| Crystal | Space group | Case | Method | Remark | Result |
|---|---|---|---|---|---|
| Ba3Sn2P4 | No. 14 | nitrogen substitutional on phosphorus (N_P), under the most favorable growth conditions for the defect | ML-r2SCAN+rVV10 with HSE06 band edges | further charges may be stable | formation energy with Fermi level in mid gap 1.63 eV |
| dichromium nitride (Cr2N) | No. 194 | - | ML-r2SCAN | - | mean linear thermal expansion at 300 K 7.9 ppm/K |
| Sc2V2Au5O8 | No. 89 | - | ML-r2SCAN+U | - | estimated band gap 0.00 eV |
| Na2InSn2Pd4Au9 | P-1 | - | ML-r2SCAN | - | plasma frequency 4.56 eV |